At the ML-r²SCAN with hybrid band edges, after melting in r²SCAN level, an a-Hf0.6Al0.4O1.8/monolayer MoSe2 stack (remark: this method failed a lab check) shows a CBO (Hf0.6Al0.4O1.8 relative to MoSe2) of 1.95 eV.
According to ML-r²SCAN with hybrid band edges, amorphous Ti0.6Ga0.4O1.31N0.33 on GaN (remark: a learned potential made the glass; this method failed a lab check) has a CBO (Ti0.6Ga0.4O1.31N0.33 relative to GaN) of 0.67 eV.